Estimates only: a machine-learned model predicted what each named method would give, and no value below is a calculation or measurement. Some random noise has been added.

This section concerns Re on B's site next to interstitial Au in cubic BAs (F-43m), whose complex binding energy (energy released on pairing) for neutral pair from neutral constituents in ML-estimated hybrid DFT (HSE06) is about 3.3 eV.
In the case of the Fe–vacancy complex (FeSi–VSi) in 4H-SiC (P6$_{3}$mc), the E$_{bind}$ (neutral defects, > 0 is attractive) from ML-estimated hybrid DFT (HSE06) is about 1.6 eV.
The binding energy of the complex for neutral pair from neutral constituents (> 0 is attractive) obtained with ML-estimated hybrid DFT (HSE06) for substitutional Cd on the Zn site paired with substitutional vanadium on the Zn site in wurtzite zinc oxide (P63mc, No. 186) is 1.1 eV.
The predicted E<sub>b</sub> (> 0 is attractive) for neutral pair from neutral constituents for the Be–Sc complex (Be<sub>Zn</sub>–Sc<sub>i</sub>) in ZnTe, using ML-estimated hybrid DFT (HSE06), is 0.92 eV.
If ML-estimated hybrid DFT (HSE06) is used for a Pt interstitial defect next to a Sc interstitial defect (Pt_i–Sc_i) in zinc-blende boron arsenide, the resulting pairing energy for neutral defects (positive = bound) is 1.4 eV.
Using ML-estimated hybrid DFT (HSE06), we find that the complex binding energy (energy cost of separating the pair) for neutral defects for C substituting for As neighboring an Au interstitial defect in zinc blende AlAs is about 0.98 eV.
The value we adopt for the ML-estimated hybrid DFT (HSE06) binding energy Eb (> 0 is attractive) for neutral defects of the Ru_i-H_O associate in rutile titanium(IV) oxide is 2.3 eV.
The value we adopt for the ML-estimated hybrid DFT (HSE06) E$_{bind}$ (positive if bound) for neutral defects of a Cl substitutional on O neighboring W in an interstitial position in cubic Sc$_{2}$O$_{3}$ is -0.8 eV.
For Pt at an interstitial site complexed with Bi incorporated on the N sublattice in wurtzite AlN, the binding energy (positive if they attract) (between neutral defects) expected from ML-estimated hybrid DFT (HSE06) is 1.7 eV.
For the binding energy Eb (neutral pair from neutral constituents, isolated defects minus complex) of a nearest-neighbor Cr_Be–S_O pair in bromellite (beryllium monoxide), ML-estimated hybrid DFT (HSE06) yields about 0.2 eV.
If you need the Eb for neutral pair from neutral constituents (> 0 is attractive) for the V_O-H_O complex in HfSiO4 (I41/amd, no. 141), ML-estimated hybrid DFT (HSE06) gives about 1.9 eV.
